Estimates from a network trained on simulations:

When a LaScO$_3$/KTaO$_3$ heterostructure, strained to BaSnO$_3$ (001) is calculated with an ML model of a dielectric-dependent hybrid + spin-orbit coupling (remark: this method failed a lab check), the valence band offset (LaScO$_3$ relative to KTaO$_3$) is -0.13 eV. When Er$_2$(C$_2$O$_4$)(HSeO$_3$)$_2$·4H$_2$O [P$\bar{1}$] is calculated with ML-r²SCAN, the hole effective mass is 9.1 mₑ. We ran ML-r²SCAN on CuAl in contact with InAlAs$_2$ (001) and found that its interface energy is 0.99 J m⁻². When (Ta$_2$O$_5$)$_{0.434}$(La$_2$O$_3$)$_{0.377}$(Y$_2$O$_3$)$_{0.075}$(SiO$_2$)$_{0.113}$ glass is calculated with ML-r²SCAN (remark: a learned potential made the glass), the static relative permittivity ε$_r$ is 19.8. We ran ML-r2SCAN with hybrid band edges on a-Zr$_{0.9}$Er$_{0.1}$O$_{1.67}$N$_{0.19}$/4H-SiC (remark: a learned potential made the glass; this method failed a lab check; 4f levels left out) and found that its conduction band offset (Zr$_{0.9}$Er$_{0.1}$O$_{1.67}$N$_{0.19}$ relative to 4H-SiC) is 0.05 eV. When migration of the oxygen interstitial in Mn$_{18}$Ru$_3$O$_7$ [P$\bar{3}$1c] (path: the easiest) is calculated with ML-r2SCAN on a learned potential's paths, the migration barrier E$_m$ is 1.20 eV. When V on In's site in InSe [P63/mmc] is calculated with an ML model of the study of a defect (r2SCAN+rVV10, against HSE06's band edges) (remark: further charges may be stable), the defect formation energy at mid-gap under the most favorable growth conditions is 1.28 eV. When C$_2$H$_{18}$MnN$_2$O$_{12}$Se$_2$ [P$\bar{1}$] is calculated with ML-r2SCAN+U+rVV10, the hole effective mass is 21.9 mₑ. We ran ML-r²SCAN on Sn3Sr on amorphous ZrO2 with 4.5 O/nm² between them (remark: a learned potential made the glass; this method failed a lab check) and found that its EWF is 4.16 eV. When Sc$_3$InO$_6$ [R$\bar{3}$] is calculated with ML-r2SCAN+U, with HSE06's ε∞, the static k value is 13.5. When Ag$_{52}$Mg$_{23}$S$_{25}$ glass is calculated with ML-r²SCAN (remark: a learned potential made the glass), the static relative permittivity ε$_r$ is 16.1. We ran ML-r²SCAN on MoPd(102) surface [Pmma] and found that its WF is 4.61 eV.